{"compound": "LaMn2CuBi2Se3", "space_group": "P-1", "method": "ML-DFT-r2SCAN", "dimensionless Fröhlich hole–phonon coupling constant": 0.99}